Within ML-r2SCAN+rVV10 with HSE06 band edges, P63/mmc Ru(0001) on Pnma LaInO3(110) (remark: this method failed a lab check) is found to have an electron barrier of 1.73 eV.
Within ML-r2SCAN+rVV10 with HSE06 band edges, Imm2 Cu2SnTe3(010)/Fm-3m BaF2(111) (remark: this method failed a lab check) is found to have an electron barrier of 3.74 eV.
Within ML-r2SCAN+rVV10 with HSE06 band edges, Pm-3m BaMoO3(111)/I41/amd BaCu2O2(100) (remark: this method failed a lab check) is found to have an electron barrier of 0.52 eV.
Within ML-r2SCAN+rVV10 with HSE06 band edges, Fddd TiSi2(001) on P63/mmc WSe2(0001) (remark: this method failed a lab check) is found to have an electron barrier of 0.38 eV.
Within ML-r2SCAN+rVV10 with HSE06 band edges, P4/mmm TiAl(001) on Fm-3m RbBr(100) (remark: this method failed a lab check) is found to have an electron barrier of 0.53 eV.
P6/mmm TaB2(10-11)/P4/nmm ThOTe(001), lattice match 2 was studied in ML-r2SCAN+rVV10 with HSE06 band edges (remark: this method failed a lab check), where its electron barrier equals -0.30 eV.
Within ML-r2SCAN+rVV10 with HSE06 band edges, P-6m2 NbN(10-10)/F-43m BeSe(110) (remark: this method failed a lab check) is found to have an electron barrier of 2.36 eV.
Pm-3m HoHg(100)/Imma Ca3GeO(121) was studied in ML-r2SCAN+rVV10 with HSE06 band edges (remark: this method failed a lab check; 4f levels left out), where its electron barrier equals 0.58 eV.
Within ML-r2SCAN+rVV10 with HSE06 band edges, P-3m1 Ni2In3(0001) on P63/mmc K3As(0001), fit 2 (remark: this method failed a lab check) is found to have an electron barrier of -0.07 eV.
Within ML-r2SCAN+rVV10 with HSE06 band edges, Fm-3m Cu(111)/I-42d ZnGeP2(101) (remark: this method failed a lab check) is found to have an electron barrier of 1.19 eV.
Fm-3m HfB12(100)/C2/m Ga2O3(100) was studied in ML-r2SCAN+rVV10 with HSE06 band edges (remark: this method failed a lab check), where its electron barrier equals 0.04 eV.
Within ML-r2SCAN+rVV10 with HSE06 band edges, R-3c Ni3C(01-12)/P63mc AlN(11-20), lattice match 2 (remark: this method failed a lab check) is found to have an electron barrier of 3.03 eV.
Within ML-r2SCAN+rVV10 with HSE06 band edges, Fm-3m TiN(100)/R-3m LiRhO2(0001) (remark: this method failed a lab check) is found to have an electron barrier of 1.16 eV.
P63/mmc V2AlC(0001)/P4/nmm LaOF(100) was studied in ML-r2SCAN+rVV10 with HSE06 band edges (remark: this method failed a lab check), where its electron barrier equals 2.18 eV.
Within ML-r2SCAN+rVV10 with HSE06 band edges, Fddd TiSi2(010)/P213 RuSi(100) (remark: this method failed a lab check) is found to have an electron barrier of 0.43 eV.
Pm-3m ErMg(110)/Fm-3m BaS(100) was studied in ML-r2SCAN+rVV10 with HSE06 band edges (remark: this method failed a lab check; 4f levels left out), where its electron barrier equals 0.05 eV.
Within ML-r2SCAN+rVV10 with HSE06 band edges, P213 PtAl(110)/Fm-3m GeTe(110) (remark: this method failed a lab check) is found to have an electron barrier of 0.43 eV.
Within ML-r2SCAN+rVV10 with HSE06 band edges, Pnma Ni2Si(100)/Pmc21 AlGaN2(110) [wurtzite (10-10)], lattice match 2 (remark: this method failed a lab check) is found to have an electron barrier of 2.07 eV.
Within ML-r2SCAN+rVV10 with HSE06 band edges, Fm-3m Pt(110)/Fm-3m SnF3(100) (remark: this method failed a lab check) is found to have an electron barrier of 1.73 eV.
Fm-3m La(100)/Imma Zn2SnO4(010) [spinel (110)] was studied in ML-r2SCAN+rVV10 with HSE06 band edges (remark: this method failed a lab check), where its electron barrier equals -0.23 eV.
Within ML-r2SCAN+rVV10 with HSE06 band edges, P6322 Ni3N(0001)/Pbam Ca2SnO4(111) (remark: this method failed a lab check) is found to have an electron barrier of 1.22 eV.
Fm-3m Al(111) on Fm-3m PbPo(100) was studied in ML-r2SCAN+rVV10 with HSE06 band edges (remark: this method failed a lab check), where its electron barrier equals -0.33 eV.
Pm-3m FeRh(100)/P-4m2 InGaAs2(100) [zincblende (110)] was studied in ML-r2SCAN+rVV10 with HSE06 band edges (remark: this method failed a lab check), where its electron barrier equals 0.03 eV.
Pbam Ru5Si3(010)/Pnna SnWO4(100) was studied in ML-r2SCAN+rVV10 with HSE06 band edges (remark: this method failed a lab check), where its electron barrier equals 0.28 eV.
Within ML-r2SCAN+rVV10 with HSE06 band edges, Fm-3m Ag(111)/Pm-3m Ca3PN(110) (remark: this method failed a lab check) is found to have an electron barrier of 1.68 eV.
Within ML-r2SCAN+rVV10 with HSE06 band edges, Cmcm ScGe(001)/Ima2 Ba2In2O5(100) (remark: this method failed a lab check) is found to have an electron barrier of 0.12 eV.
Within ML-r2SCAN+rVV10 with HSE06 band edges, Fm-3m Al(111)/P63/mmc SrIn2P2(0001) (remark: this method failed a lab check) is found to have an electron barrier of 0.89 eV.
Within ML-r2SCAN+rVV10 with HSE06 band edges, I4/mcm W2B(101)/P3121 O(10-10) (remark: this method failed a lab check) is found to have an electron barrier of 1.51 eV.
Fm-3m PrH2(110) on R-3m LaCuO2(01-12) was studied in ML-r2SCAN+rVV10 with HSE06 band edges (remark: this method failed a lab check; 4f levels left out), where its electron barrier equals 0.65 eV.
I4/mcm Hf2Ge(211)/P-3m1 AgScSe2(10-10) was studied in ML-r2SCAN+rVV10 with HSE06 band edges (remark: this method failed a lab check), where its electron barrier equals 0.47 eV.
Within ML-r2SCAN+rVV10 with HSE06 band edges, Pnma PdSi(111) on Pnma PbCl2(001) (remark: this method failed a lab check) is found to have an electron barrier of 1.33 eV.
Within ML-r2SCAN+rVV10 with HSE06 band edges, P6/mmm TaB2(0001)/Pnma Ca2Si(001) (remark: this method failed a lab check) is found to have an electron barrier of 0.50 eV.